A fitted model's guesses for possibly hypothetical materials (not first-principles results)

1. RhPb2 on ZnSe(001): ML-DFT (r2SCAN) interfacial energy σ 0.52 J m⁻²
2. TiSb2 on GaN(10-10): ML-DFT (r2SCAN) interfacial energy σ 0.74 J m⁻²
3. ZrIr₃/AlGaN₂(10-10) interface: ML-DFT (r2SCAN) interfacial energy σ 1.69 J m⁻²
4. VPt₃/AlGaN₂(10-10) interface: ML-DFT (r2SCAN) interfacial energy σ 1.64 J m⁻²
5. MgGa₂/3C-SiC(110) interface: ML-DFT (r2SCAN) interfacial energy σ 1.92 J m⁻²
6. AuGa₂/3C-SiC(110) interface: ML-DFT (r2SCAN) interfacial energy σ 1.91 J m⁻²
7. HfAl3 on SiGe(110): ML-DFT (r2SCAN) interfacial energy σ 1.09 J m⁻²
8. TaNi₂Ga/silicon(111) interface, with Ag segregated at the interface: ML-DFT (r2SCAN) interfacial energy σ 0.48 J m⁻²
9. Mg5Ga2 on Si(110): ML-DFT (r2SCAN) interfacial energy σ 0.74 J m⁻²
10. palladium monosilicide/AlGaN₂(0001) interface: ML-DFT (r2SCAN) interfacial energy σ 1.12 J m⁻²
11. VPd₃/AlGaN₂(0001) interface: ML-DFT (r2SCAN) interfacial energy σ 1.40 J m⁻²
12. tantalum disilicide/indium phosphide (110) interface: ML-DFT (r2SCAN) interfacial energy σ 1.56 J m⁻²